Estimated by a model fitted to DFT

Q: What does surrogate HSE06 give for a complex of arsenic replacing a germanium atom and a chromium atom at an interstitial site in alpha-Ge?
A: The binding energy when E_F lies at the conduction band's bottom is 0.26 eV.

Q: What does ML-predicted HSE06 give for interstitially diffusing Mn [0] in β-Ga2O3?
A: The kinetic barrier to long-range diffusion is 0.1 eV.

Task: estimate the ML-estimated HSE06 result for a nearest-neighbor pair of Sr at a Sn site and S replacing an O atom in litharge-type SnO.
Answer: complex binding energy with E_F at the conduction band's bottom -0.11 eV

Q: What does estimated HSE06 give for the Li_C-Si_C pair in diamond (remark: shallow levels aren't counted)?
A: The ε(-1/-2) referenced to the valence band edge is 4.89 eV.

Q: What does ML-estimated HSE06 give for gallium at a silicon site paired with lanthanum at a silicon site in beta-Si3N4?
A: The binding energy with the Fermi level at the valence band's top is 0.6 eV.

Task: estimate the surrogate HSE06 result for the B_Zr-N_O pair in monoclinic ZrO2 [P21/c].
Answer: fixed-charge binding energy (q = +2) 3.54 eV

Task: estimate the ML-predicted HSE06 result for one Ga atom in place of a host Sn atom as a nearest neighbour of Ca at a site normally held by Sn in rutile SnO2 (remark: shallow levels aren't counted).
Answer: transition level for -2/-3 relative to the VBM 2.06 eV

Task: estimate the estimated HSE06 result for the Fe_i defect as a nearest neighbour of the Re-on-In substitution in zinc-blende InP (remark: shallow levels aren't counted).
Answer: (+1/0) level measured from the valence band maximum 1.02 eV

Q: What does ML-HSE06 give for a nearest-neighbor pair of a Co_i interstitial and Al at a Hf site in monoclinic HfO2 (remark: shallow levels aren't counted)?
A: The ε(+2/+1) − E_V is 1.77 eV.

Task: estimate the estimated HSE06 result for a complex of substitutional Te on the C site and Sb substituting for Si at nearest-neighbour separation in 4H-SiC.
Answer: binding energy (Fermi level at the valence band's top) -1.46 eV

Task: estimate the surrogate HSE06 result for the B_Al-Mn_i pair in wurtzite AlN.
Answer: complex binding energy for total charge +1 1.35 eV

Task: estimate the estimated HSE06 result for substitutional C on the O site next to As occupying one O site in alpha-quartz SiO2 [P3221].
Answer: binding energy (positive if they attract) (As_O(+1) + C_O(+2) → As_O–C_O(+3)) 1.69 eV

Q: What does ML-predicted HSE06 give for the nearest-neighbour pair of substitutional La on the Ga site and Mo substituting for Ga in wurtzite GaN?
A: The neutral-state association energy is 0.24 eV.

Task: estimate the surrogate HSE06 result for an extra N atom between lattice sites paired with a single Na interstitial at nearest-neighbour distance in diamond cubic Si [Fd-3m] (remark: shallow levels aren't counted).
Answer: +2/+1 charge-state transition energy above the VBM 0.06 eV

Task: estimate the surrogate HSE06 result for a complex of Be on the Al sublattice and the C-on-O substitution at nearest-neighbour separation in α-Al2O3.
Answer: charge-conserving binding energy for Be_Al(-1) + C_O(+6) → Be_Al–C_O(+5) 4.5 eV

Q: What does estimated HSE06 give for Ni on Ge's site next to interstitial Cl in α-quartz GeO2 (remark: shallow levels aren't counted)?
A: The -1/-3 level relative to the VBM is 5.11 eV.